Surrogate-model predictions

Compound & Method & Remark & Ideal work of separation [J/m^2] \\
\hline
Fd-3m TiW (100) [bcc (100)] on a F-43m HfPdSn (100) substrate & ML-predicted r2SCAN+rVV10 & this method failed a lab check: work of separation & 3.12 \\
Pnma ZrGe (001) on a Fm-3m CoSi2 (110) substrate & ML-predicted r2SCAN+rVV10 & - & 2.47 \\
Fddd TiGe2 (001) on a P6_3/mcm Y5Si3 (0001) substrate & ML-predicted r2SCAN+rVV10 & - & 2.3 \\
Fm-3m HfB12 (100) on an I4/mmm TiGa3 (001) substrate & ML-predicted r2SCAN+rVV10 & - & 3.82 \\
Fm-3m TiN(100) on Fm-3m PmPo(100) & ML-predicted r2SCAN+rVV10 & - & 1.06 \\
Cmcm HfSi2 (010) on a Pnma CaTiO3 (001) substrate & ML-predicted r2SCAN+rVV10 & this method failed a lab check: work of separation & 1.69 \\
P6/mmm ThIr5 (10-10) on a P-1 HfZrO4 (001) [baddeleyite (001)] substrate & ML-predicted r2SCAN+rVV10 & this method failed a lab check: work of separation & 2.37 \\
Pmmn RuB2 (110) on an I4/mmm Pt2Si (112) substrate & ML-predicted r2SCAN+rVV10 & - & 3.35 \\